Surrogate-model predictions for known or invented materials:

1. C8H5F (space group P21): ML-r2SCAN+U bulk modulus B_0 10.6 GPa
2. Fe₄S₇Sc₃ (space group P6̄): ML-r2SCAN+rVV10 bulk modulus B_0 78 GPa
3. Cr₂V₆W (space group P1̄): ML-DFT-r2SCAN bulk modulus B_0 162 GPa
4. Mg₉O₄₈S₈Se₄Zn₃ (space group I4₁/amd): ML-DFT-r2SCAN bulk modulus B_0 88 GPa